Estimates, from a fitted model

Columns: ML-estimated refractive index; ML-estimated linear thermal expansion coefficient [10⁻⁶/K]
TiO4C = 2.06 12.2
CaN$_2$Na$_2$O$_7$ = 1.54 31.5
BaS$_9$Si$_3$Ti = 2.37 9.7
O$_9$Si$_3$SnSr = 1.63 3.5
F$_2$O$_6$Se$_2$Sn = 1.74 22.6
FO$_4$VZn$_2$ = 1.96 10.2
H$_{12}$K$_2$O$_{14}$W$_2$Zn = 1.62 26.6
CuH$_5$C$_2$S$_4$Cl = 2.03 22.8